* Ir(001) on BaO(110) (rock salt structure): ML-r²SCAN+rVV10 with HSE06 band edges electron barrier 1.0 eV
* La(001) on ZrO2(001) (tetragonal zirconia structure): ML-r²SCAN+rVV10 with HSE06 band edges electron barrier 0.8 eV
* LaScO₃(001) covered by Cu(001): ML-r²SCAN+rVV10 with HSE06 band edges electron barrier 2.3 eV
* Ni(001) on BaSO4(100) (baryte structure): ML-r²SCAN+rVV10 with HSE06 band edges electron barrier 3.2 eV
* LaOBr(001) covered by RuAl(110): ML-r²SCAN+rVV10 with HSE06 band edges electron barrier 1.5 eV
* Fe(110) on BP(110) (zinc blende structure): ML-r²SCAN+rVV10 with HSE06 band edges electron barrier 1.2 eV
* MgO(110) covered by Ru(0001): ML-r²SCAN+rVV10 with HSE06 band edges electron barrier 3.1 eV
* Pb(001) on SiO2(100) (rutile structure): ML-r²SCAN+rVV10 with HSE06 band edges electron barrier 1.7 eV
* KBr(110) covered by V(110): ML-r²SCAN+rVV10 with HSE06 band edges electron barrier 1.1 eV
* Y₂SiO₅(001) covered by Sb(0001): ML-r²SCAN+rVV10 with HSE06 band edges electron barrier 3.8 eV
* CaWO₄(112) covered by Au(001): ML-r²SCAN+rVV10 with HSE06 band edges electron barrier 2.0 eV
* ZnTiO₃(0001) covered by TiN(001): ML-r²SCAN+rVV10 with HSE06 band edges electron barrier 0.8 eV
* SnO₂(110) covered by Tl(0001): ML-r²SCAN+rVV10 with HSE06 band edges electron barrier -0.5 eV
* Mg₂SiO₄(100) covered by Ni(001): ML-r²SCAN+rVV10 with HSE06 band edges electron barrier 3.3 eV
* Pt(111) on KCl(001) (rock salt structure): ML-r²SCAN+rVV10 with HSE06 band edges electron barrier 3.7 eV
* SnO(001) covered by Re(0001): ML-r²SCAN+rVV10 with HSE06 band edges electron barrier -0.2 eV
* rutile-structured TiO₂(101) covered by Zn(0001): ML-r²SCAN+rVV10 with HSE06 band edges electron barrier 0.4 eV
* Cr(110) on HfGeO4(001) (scheelite structure): ML-r²SCAN+rVV10 with HSE06 band edges electron barrier 1.9 eV
* LiTaO₃(112̄0) covered by Sb(0001): ML-r²SCAN+rVV10 with HSE06 band edges electron barrier 1.6 eV
* CaO(110) covered by Ir(001): ML-r²SCAN+rVV10 with HSE06 band edges electron barrier 2.5 eV
* YTaO₄(010) covered by CuAu(101): ML-r²SCAN+rVV10 with HSE06 band edges electron barrier 1.5 eV
* Au(001) on SrMoO4(001) (scheelite structure): ML-r²SCAN+rVV10 with HSE06 band edges electron barrier 1.5 eV
* Ta₃N₅(110) covered by V(110): ML-r²SCAN+rVV10 with HSE06 band edges electron barrier 0.2 eV
* BaO-terminated BaSnO₃(001) covered by Ir(111): ML-r²SCAN+rVV10 with HSE06 band edges electron barrier 0.3 eV